## ScFeO₃ [Pnma], (0 0 1) surface, from the bulk band edges
ML-r2SCAN+U results
ionization energy: 5.99 eV

## cubic LaSb(100)/tetragonal Sr₃SiO₅(100) junction
ML-r2SCAN+rVV10 results
remark: this method failed a lab check
work of separation: 0.80 J/m²

## Mo₃Ge on top of ZnO(000-1)
ML-r²SCAN results
interface energy: 0.71 J/m²

## Sr₆Mn₅O₁₆ [Cmce]
ML-r2SCAN+U results
mean electron mass: 13.3 m_e

## LiNiVO4 [Imma]
ML-r2SCAN+U results
remark: without LO-TO splitting
top optical phonon: 847 cm-1

## FePdTe4 [P2/m], (101) surface
ML-RPBE results
adsorption energy of O by RPBE: 1.54 eV

## monoclinic BaTi₂O₅(10-1)/half-Heusler VFeSb(110) heterojunction
ML-r2SCAN+rVV10 with HSE06 band edges results
valence offset (film less substrate): -2.63 eV

## RbGdMnTiO₆ [Pc]
ML-HSE06, on the structure from r2SCAN results
electronic permittivity in HSE06: 5.44

## V₅Zn₃In₅Br₄F₂₀ [C2]
ML-HSE06 results
estimated band gap: 2.54 eV

## ZnFe₂O₄ [Fd-3m], interstitial zinc diffusion, ion charge: 2, path: the easiest
ML-HSE06 on a learned potential's paths results
migration barrier: 0.38 eV

## AlWN₃ [P2₁/m], tungsten-on-nitrogen antisite
ML-HSE06 results
remark: further charges may be stable
transition level above valence band (+1/0): 2.30 eV

## melt-quenched amorphous Y₀.₅₄Si₀.₄₆O₁.₁₁N₀.₄₁
ML-r²SCAN results
remark: a learned potential made the glass
formation energy: -2.87 eV/atom

## Lu₂Co₂Ge [Immm], (0 1 0) surface
an ML model of the study of adsorption in HSE06+D4 (starting from r2SCAN's structures) results
adsorption energy of O by HSE06+D4: -2.42 eV

## melt-quenched amorphous La₄₂Te₄₀Sb₁₈
ML-r2SCAN+rVV10 results
remark: a learned potential made the glass
formation energy: -1.25 eV/atom

## KSr₁₂Pt₄O₁₈(SO₄)₂F [R-3m]
ML-r²SCAN results
remark: without LO-TO splitting
top optical phonon: 985 cm-1

## fluorite-type PtIn₂(111)/α-Mg₃Sb₂(0001)
ML-r2SCAN+rVV10 with HSE06 band edges results
remark: this method failed a lab check
electron barrier: 0.28 eV

## Na2Co9Ag3F24 [P-3m1]
ML-r2SCAN+U results
remark: without LO-TO splitting
top optical phonon: 511 cm-1

## Ba₀.₅Pb₀.₅ZrO₃/BaHf₀.₅Sn₀.₅O₃ heterojunction on a (001) LaInO₃ substrate
an ML model of a dielectric-dependent hybrid+SOC results
remark: this method failed a lab check
electron barrier from the first layer into the second: 1.45 eV

## NbFe2Rh3 [P4/mmm]
ML-r²SCAN results
estimated band gap: 0.00 eV

## La₄Zn₃O₄Te₄ [I-42m]
ML-r²SCAN results
plasma frequency: 1.99 eV

## HfO₂/largely disordered AgAl interface, with 4.5 interfacial O atoms per nm²
ML-r²SCAN results
remark: a learned potential made the glass
unrelaxed work of separation: 3.74 J/m²

## melt-quenched amorphous Si₀.₉₆Ca₀.₀₄O₁.₂₆N₀.₄₇
ML-r2SCAN with HSE06's shift results
remark: a learned potential made the glass; this method failed a lab check
estimated Tauc gap: 5.56 eV

## melt-quenched amorphous Ta₂O₅-TiO₂-SiO₂ (41.7 mol% TiO₂ and 14.4 mol% SiO₂, balance Ta₂O₅)
ML-r2SCAN with HSE06's shift results
remark: a learned potential made the glass; this method failed a lab check
estimated Tauc gap: 4.40 eV

## orthorhombic Pd₂B(110)/orthorhombic RuAs₂(001), coincidence cell 3
ML-r2SCAN+rVV10 with HSE06 band edges results
remark: this method failed a lab check
electron barrier: 0.60 eV